Surrogate-model predictions

Q: What does ML-estimated HSE06 give for a complex of cadmium at a silicon site and phosphorus on the carbon site in 4H-SiC?
A: The stabilization energy of the pair in Cd_Si(0) + P_C(+1) → Cd_Si–P_C(+1) is 0.34 eV.

Task: estimate the ML-HSE06 result for Be on Hf's site next to interstitial H in monoclinic HfO2.
Answer: reaction energy gain for Be_Hf(0) + H_i(+1) → Be_Hf–H_i(+1) 1.01 eV